Surrogate-model predictions

According to ML-r2SCAN+rVV10, a film of Ag(001) on Mo5Si3(101) (remark: this method has passed no lab check, and failed one on pairs that react) has a work of separation of 2.37 J/m².